Task: estimate the ML-r2SCAN+U result for Mn2WO5 (P21/c).
Answer: hole mass 6.6 m_e

Task: estimate the ML-r2SCAN+rVV10 result for Ba2As4AtClO11 (C2/m).
Answer: hole mass 1.91 m_e

Q: What does ML-r2SCAN+rVV10 give for Mg2Sn2As3P (C2)?
A: The hole mass is 0.48 m_e.

Q: What does ML-r2SCAN+rVV10 give for C2H8Cl3CuN (C2/c)?
A: The hole mass is 8.8 m_e.

Task: estimate the ML-r²SCAN result for RbH3As2S6 (P-1).
Answer: hole mass 2.93 m_e

Q: What does ML-r²SCAN give for Rb3YSb2O6 (P-3m1)?
A: The hole mass is 1.30 m_e.

Q: What does ML-r2SCAN+rVV10 give for O5H8Bi2N4 (Pna21)?
A: The hole mass is 2.43 m_e.

Task: estimate the ML-r²SCAN result for RaPbCr2O6 (Cmcm).
Answer: hole mass 5.5 m_e

Task: estimate the ML-r2SCAN+U result for BaMnVCl5F2 (Imm2).
Answer: hole mass 13.9 m_e

Task: estimate the ML-r²SCAN result for cesium magnesium phosphate (P21/c).
Answer: hole mass 10.1 m_e

Task: estimate the ML-r2SCAN+rVV10 result for C3H5Cu9O4 (C2/c).
Answer: hole mass 2.18 m_e

Task: estimate the ML-r²SCAN result for RbCr5S8 (C2/m).
Answer: hole mass 2.28 m_e

Task: estimate the ML-r2SCAN+rVV10 result for C11H15As5O6 (P21).
Answer: hole mass 5.3 m_e

Q: What does ML-r2SCAN+rVV10 give for Sn17H16As2O3 (P-1)?
A: The hole mass is 1.00 m_e.

Task: estimate the ML-r2SCAN+rVV10 result for LaAuSe2 (Cc).
Answer: hole mass 0.78 m_e

Task: estimate the ML-r²SCAN result for MgBeZn3Hg3S8 (P-1).
Answer: hole mass 1.05 m_e